These calculated values have been blurred a little, so none is exact.

The peak energy of the highest guest-atom jump for Cl migration by the vacancy mechanism in CdTe (F-43m, zinc-blende, on Te's site, paired with a vacancy of Te, charge +3) (remark: The guest and the vacancy have formal charges of one sign, so they may repel, and be kept together only by the definition; The lowest form's or the saddle's largest moves, in the smaller cell and then in HSE06, add up to over 0.8 Å, so HSE06's value is less sure), according to approximate hybrid DFT (HSE06), is about 0.96 eV.
What does approximate DFT (r2SCAN) give for the peak energy of the highest guest-atom jump of Bi migration by the vacancy mechanism in Ge (Fd-3m, diamond-cubic, on Ge's site, paired with a vacancy of Ge, charge -2, unpaired electrons: 1) (remark: At the lowest form or the saddle a carrier is only weakly bound, and spreads over much of the supercell; The program warned of excitonic_instability at the lowest form or on the highest hop, so an electronic state may not be the lowest)? 0.1 eV.
The peak energy of the highest guest-atom jump obtained with approximate DFT (r2SCAN) for W migration by the vacancy mechanism in NiSi (Pnma, orthorhombic, on Ni's site, paired with a vacancy of Ni) is 2.1 eV.
With the approximate hybrid DFT (HSE06) functional, the peak energy of the highest guest-atom jump for Se migration by the vacancy mechanism in MoS2 (P63/mmc, bulk 2H, on S's site, paired with a vacancy of S, charge 0) (remark: At the highest saddle the closed shell isn't the lowest electronic state; If the spin changes on the way, to 2 unpaired electrons, the barrier in r2SCAN could be as low as 2.49 eV; If the spin changes on the way, to 2 unpaired electrons, the barrier in HSE06 could be as low as 2.41 eV) works out to about 2.34 eV.
For a system consisting of the Sc–vacancy pair moving on the In sublattice in bixbyite indium oxide (charge state -3), the approximate hybrid DFT (HSE06) peak energy of the highest guest-atom jump is 2.77 eV.
Question: For the P–vacancy pair moving on the Si sublattice in 4H-silicon carbide (charge state +1) (remark: The program warned of excitonic_instability at the lowest form or on the highest hop, so an electronic state may not be the lowest; At the highest saddle the closed shell isn't the lowest electronic state; If the spin changes on the way, to 2 unpaired electrons, the barrier in r2SCAN could be as low as 5.53 eV; If the spin changes on the way, to 2 unpaired electrons, the barrier in HSE06 could be as low as 6.24 eV), what is the peak energy of the highest guest-atom jump in approximate DFT (r2SCAN)? Answer: about 5.80 eV.
Going by approximate DFT (r2SCAN), the peak energy of the highest guest-atom jump for Ni migration by the vacancy mechanism in CdTe (F-43m, zinc-blende, on Cd's site, paired with a vacancy of Cd, charge -2, unpaired electrons: 2) should be 0.67 eV.
Modelling the F–vacancy pair moving on the O sublattice in β-gallium oxide (charge state +3) (remark: The guest and the vacancy have formal charges of one sign, so they may repel, and be kept together only by the definition) with approximate DFT (r2SCAN), one finds that the peak energy of the highest guest-atom jump is 1.5 eV.
Next is Y migration by the vacancy mechanism in ZrO2 (P21/c, monoclinic, on Zr's site, paired with a vacancy of Zr, charge -5) (remark: The guest and the vacancy have formal charges of one sign, so they may repel, and be kept together only by the definition), where approximate DFT (r2SCAN) puts the peak energy of the highest guest-atom jump at 2.36 eV.
Entry for the Ta–vacancy pair moving on the Ti sublattice in TiN (titanium nitride): approximate DFT (r2SCAN) peak energy of the highest guest-atom jump = about 4.9 eV.
In approximate hybrid DFT (HSE06), the peak energy of the highest guest-atom jump associated with the N–vacancy pair moving on the As sublattice in AlAs (aluminum arsenide) (charge state +1) is 2.91 eV.
Note that the approximate DFT (r2SCAN) peak energy of the highest guest-atom jump for the Ge–vacancy pair moving on the Al sublattice in corundum alumina (charge state -2) is 1.76 eV.
The short answer is that the approximate hybrid DFT (HSE06) peak energy of the highest guest-atom jump for the O–vacancy pair moving on the Si sublattice in 4H-silicon carbide (charge state 0, unpaired electrons: 2) (remark: In r2SCAN the search met a form with two or more host atoms on other elements' sites, 5.6 eV under the path's top; The r2SCAN search in 96 sites also met a path whose top is at only about 6.6 eV; If the spin changes on the way, to 0 unpaired electrons, the barrier in r2SCAN could be as low as 5.44 eV; If the spin changes on the way, to 0 unpaired electrons, the barrier in HSE06 could be as low as 5.82 eV, or lower if opposite spins part; In r2SCAN, in the smaller cell, this record's own spin lies at only 6.23 eV at the highest saddle of the path with 0 unpaired electrons) is about 7.74 eV.
The peak energy of the highest guest-atom jump obtained with approximate hybrid DFT (HSE06) for Ge migration by the vacancy mechanism in In2O3 (Ia-3, bixbyite, on In's site, paired with a vacancy of In, charge -2) is 2.16 eV.
The table lists the approximate hybrid DFT (HSE06) peak energy of the highest guest-atom jump for N migration by the vacancy mechanism in SrTiO3 (I4/mcm, tetragonal, on O's site, paired with a vacancy of O, charge +1) (remark: The test that the top is a first-order saddle didn't settle) as about 1.1 eV.
Our approximate DFT (r2SCAN) estimate of the peak energy of the highest guest-atom jump for Ca migration by the vacancy mechanism in La2O3 (P-3m1, hexagonal, on La's site, paired with a vacancy of La, charge -4) (remark: The guest and the vacancy have formal charges of one sign, so they may repel, and be kept together only by the definition) is about 2.24 eV.
In the case of S migration by the vacancy mechanism in La2O3 (P-3m1, hexagonal, on O's site, paired with a vacancy of O, charge 0) (remark: At the highest saddle the closed shell isn't the lowest electronic state; In r2SCAN a state with 2 unpaired electrons is lower at the lowest form or the saddle, and no path was calculated in it), the peak energy of the highest guest-atom jump from approximate DFT (r2SCAN) is 2.7 eV.
The peak energy of the highest guest-atom jump obtained with approximate DFT (r2SCAN) for the Re–vacancy pair moving on the Ta sublattice in rock-salt tantalum carbide (remark: The lowest form has the vacancy as far from the guest as the definition allows, so they may repel, and be kept together only by the definition) is about 3.71 eV.
